Estimates, from a fitted model

Columns: ML-estimated bulk modulus B [gigapascals]; ML-estimated Debye temperature [kelvins]; ML-estimated volume per atom [Å³/atom]; ML-estimated thermal conductivity [W/(m K)]; ML-estimated Young's modulus [GPa]
Ca<sub>3</sub>OsSe<sub>2</sub>Te<sub>3</sub> | 51 204 26.8 2.27 57
S<sub>3</sub>SnTi | 32 248 21.6 1.22 48.4
CoTe<sub>4</sub>Ti<sub>2</sub> | 51 223 22.9 1.43 77
Fe0.9Ge0.1Se | 37 212 19.21 2.20 52
scandium trihydride (ScH<sub>3</sub>) | 90 708 7.72 12.3 142
Sm<sub>1.85</sub>Gd<sub>0.15</sub>SrAl<sub>2</sub>O<sub>7</sub> | 170 575 11.56 3.23 256
Al<sub>5</sub>HIn<sub>4</sub>N<sub>2</sub>O<sub>11</sub> | 170 534 11.13 5.8 201
Mn<sub>0.989</sub>Fe<sub>0.01</sub>Mg<sub>0.001</sub>CO<sub>3</sub> | 110 525 10.28 4.28 116
MgP2 | 51 412 22.4 7.2 68
Cr<sub>2</sub>O<sub>4</sub>Sn | 130 409 11.92 3.60 148
AlAuI | 29 132 27.5 13.9 30.9
Ba0.8Mn0.2Cr2O4 | 140 439 12.22 2.98 157
In<sub>6</sub>PrV<sub>6</sub> | 110 333 18.86 3.58 153
Fe<sub>2</sub>La | 76 223 18.41 8.1 67
As<sub>2</sub>H<sub>4</sub>HfS<sub>9</sub> | 15 205 20.3 1.54 23.6
AlNdSn | 70 333 24.7 3.01 111